Estimated by a model fitted to DFT

ML-predicted r2SCAN+rVV10 predicts that the α-Al (111)/cubic Cs2PtCl6 (100) interface (remark: this method failed a lab check: work of separation) has a W$_{sep}$ of 0.2 J m-2.
ML-predicted r2SCAN+rVV10 gives PtF$_4$ (100) (Fdd2) with a NbRh$_3$ (111) (Pm$\bar{3}$m) overlayer (remark: this method failed a lab check: work of separation) a W$_{sep}$ of 2.5 J m-2.
ML-predicted r2SCAN+rVV10 gives CaCl$_2$ (100) (Pnnm) with a NaI (100) (Fm$\bar{3}$m) overlayer a W$_{sep}$ of 0.2 J m-2.
ML-predicted r2SCAN+rVV10 predicts that Ca$_2$Si (001) (Pnma) with a SbI$_3$ (10$\bar{1}$1) (R$\bar{3}$) overlayer has a W$_{sep}$ of 1.4 J m-2.
ML-predicted r2SCAN+rVV10 predicts that P63/mcm Ta5N6(0001) on P-6m2 TaN(11-20) has a W$_{sep}$ of 3.1 J m-2.
ML-predicted r2SCAN+rVV10 predicts that Mg (0001) (P6$_3$/mmc) with an Al (100) (Fm$\bar{3}$m) overlayer has a W$_{sep}$ of 1.6 J m-2.
ML-predicted r2SCAN+rVV10 predicts that I4/mmm TiGa3(001) on P63/mmc Ti3Al(10-10) has a W$_{sep}$ of 3.5 J m-2.
ML-predicted r2SCAN+rVV10 gives Sr$_2$NI (0001) (R$\bar{3}$m) with a BeTe (111)B (F$\bar{4}$3m) overlayer a W$_{sep}$ of 0.2 J m-2.
ML-predicted r2SCAN+rVV10 predicts that Ti (0001)/MoB$_2$ (01$\bar{1}$2) (remark: this method has passed no lab check, and failed one on pairs that react) has a W$_{sep}$ of 5.9 J m-2.
ML-predicted r2SCAN+rVV10 predicts that CuAl$_2$ (211) (I4/mcm) with a PrCd (100) (Pm$\bar{3}$m) overlayer has a W$_{sep}$ of 2.4 J m-2.
ML-predicted r2SCAN+rVV10 predicts that Pnma PtGe(001) on Cmcm Hf3AlN(001) has a W$_{sep}$ of 3.2 J m-2.
ML-predicted r2SCAN+rVV10 predicts that NiS (02$\bar{2}$1) (R3m) with a Fe$_3$Al (111) (Fm$\bar{3}$m) overlayer has a W$_{sep}$ of 3.2 J m-2.